At the ML-r²SCAN level, Bi2Fe4O9 in P21212 shows a r2SCAN electronic dielectric constant of 5.75.
According to ML-r²SCAN, the (100) surface of Sr2InGeS5 in Cmc21 has a surface energy per unit area of 0.55 J/m².
At the ML-r²SCAN level, a chromium diboride/AlGaN2(0001) Schottky contact shows an interface energy E_int of 1.93 J/m².
At the ML-r2SCAN+rVV10 level, Bi/Sc site exchange in intermetallic ScBi in #225 (charge: 0) shows an E_f (close antisite pair) of 7.00 eV.
At the ML-r2SCAN with HSE06's shift level, melt-quenched amorphous In12As64Se24 (remark: a learned potential made the glass; this method failed a lab check) shows an estimated optical gap E_opt from Tauc extrapolation of 0.89 eV.
At the ML-HSE level, the point defect Ac_{i} in AcClO2Pb in #107 (remark: further charges may be stable) shows a (+1/0) charge transition level above the VBM of 3.27 eV.
At the ML-r2SCAN+rVV10 with HSE06 band edges level, Fdd2 gold(III) oxide (010) with a Fm-3m sodium iodide (110) overlayer shows a valence band discontinuity ΔEv (positive if higher in NaI) of -0.08 eV.
According to ML-HSE06+SOC, the gallium arsenide/Al0.875Ga0.125As0.125P0.875 heterojunction, pseudomorphic on GaAs(001) (remark: this method failed a lab check) has a valence band discontinuity ΔEv (positive if higher in GaAs) of 0.78 eV.
At the ML-r2SCAN+rVV10 level, Ga2S4Sb in #87 shows a hole effective mass mp* of 2.28 m_0.
At the ML-r²SCAN level, the potassium aluminum chromium oxide KAlCr2O8 in #12 shows a static dielectric constant κ of 7.0.
At the ML-r2SCAN+rVV10 level, F6H12N10PbSe4 in #2 shows a hole effective mass mp* of 3.4 m_0.
At the ML-r2SCAN+rVV10 level, the (010) surface plane of S3TeZn4 in #31 shows an ionization potential (IP) of 5.96 eV.
At the ML-r2SCAN+rVV10 level, melt-quenched amorphous Zr0.86Hf0.14O1.556N0.296 (remark: a learned potential made the glass) shows an E_form of -3.33 eV per atom.
At the ML-r²SCAN level, the (01-15) surface plane of potassium lanthanum selenide KLaSe2 in #166 shows a surface energy per unit area of 0.41 J/m².
According to ML-r²SCAN, a dilute solid solution of gallium in Sn in #227 has a solution energy E_sol (elemental solute reference) of 0.20 eV.
At the ML-r²SCAN level, the strontium lanthanum rhodium oxide Sr3LaRhO6 in #15 shows an average linear thermal expansion coefficient at room temperature of 11.5 ppm/K.